{"formula": "rhombohedral Cs₃TaTeSe₃", "sg": "R3m", "xc": "ML-r2SCAN+rVV10 shifted to the HSE06 gap", "optical absorption edge at 10 μm⁻¹ (direct transitions only) [eV]": 3.20}
{"formula": "Ca2PbBr6", "sg": "R-3m", "xc": "ML-HSE06", "estimated smallest direct gap including spin–orbit coupling (SOC) [eV]": 3.60}
{"formula": "Mg8Pd2Sn", "sg": "C2/m", "xc": "ML-r2SCAN", "volume per atom [A^3/atom]": 20.3}
{"formula": "Sr2CoSbO6", "sg": "P21/c", "xc": "ML-r2SCAN shifted to the HSE06 gap", "estimated onset–gap separation (E_onset − E_gap) [eV]": 0.135}
{"formula": "Na2LiMnH6", "sg": "P-3m1", "xc": "ML-r2SCAN", "volume per atom [A^3/atom]": 10.7}
{"formula": "monoclinic barium nickel tetrafluoride (BaNiF₄)", "sg": "Cc", "xc": "ML-r2SCAN+U", "band gap pressure coefficient [meV/GPa]": -8}
{"formula": "Li2Pd2H5", "sg": "Cmce", "xc": "ML-r2SCAN", "Poisson's ratio": 0.291}
{"formula": "trigonal SiAsTe₃", "sg": "P3̄1m", "xc": "ML-GW (G0W0 from r2SCAN)", "bandgap calculated with spin–orbit coupling (SOC) [eV]": 0.84}
{"formula": "monoclinic Ni₃CoTe₈", "sg": "C2/m", "xc": "ML-r2SCAN+rVV10", "mean sound velocity v_m [km s⁻¹]": 2.01}
{"formula": "Ti6La3O2N", "sg": "C2/m", "xc": "ML-r2SCAN", "width of the energy range where the principal components of Re ε differ in sign [eV]": 0.000}
{"formula": "orthorhombic Rh₅ZnGe₂", "sg": "Immm", "xc": "ML-r2SCAN", "Poisson's ratio": 0.334}
{"formula": "Al6Fe2CuAg3", "sg": "I-4m2", "xc": "ML-PBEsol", "magnitude of the spin polarization at the Fermi level [%]": 0.7}